Surrogate-model predictions

Calculations on ZrW2(111)/MgI2(0001) with ML-estimated r²SCAN+rVV10 (remark: this method failed a lab check: work of separation) yield a work of separation of 0.59 J/m².

With ML-estimated r²SCAN+rVV10, we obtain for ThN(100)/Pd2Ge(10-10) a work of separation of 2.68 J/m².

Calculations on Mo2N(101)/Cs(100) with ML-estimated r²SCAN+rVV10 yield a work of separation of 1.1 J/m².

Calculations on K(111)/Li(110) with ML-estimated r²SCAN+rVV10 yield a work of separation of 0.42 J/m².

Calculations on Pnma SrSnO3(010) on F-43m InP(110) with ML-estimated r²SCAN+rVV10 yield a work of separation of 1.14 J/m².

Calculations on TaO2(100)/AgInSe2(101) with ML-estimated r²SCAN+rVV10 (remark: this method failed a lab check: work of separation) yield a work of separation of 0.68 J/m².

Calculations on I4/mmm ZrH2(112) on Pm-3m FeRh(100) with ML-estimated r²SCAN+rVV10 yield a work of separation of 2.97 J/m².

Calculations on YGe(001)/MnSb(10-11) with ML-estimated r²SCAN+rVV10 yield a work of separation of 1.82 J/m².

With ML-estimated r²SCAN+rVV10, we obtain for AlB2(0001)/ThRh3(111) a work of separation of 4.69 J/m².

With ML-estimated r²SCAN+rVV10, we obtain for PdCoO2(01-12)/InSb(110) (remark: this method failed a lab check: work of separation) a work of separation of 0.95 J/m².

Calculations on Ba(110) on KTaO3(110) (cubic perovskite structure) with ML-estimated r²SCAN+rVV10 (remark: this method failed a lab check: a work of adhesion's change between two substrates) yield a work of separation of 1.25 J/m².

Calculations on Rh(001) on an orthorhombic perovskite-structured CaSnO3(001) substrate with ML-estimated r²SCAN+rVV10 (remark: this method failed a lab check: a work of adhesion's change between two substrates) yield a work of separation of 2.29 J/m².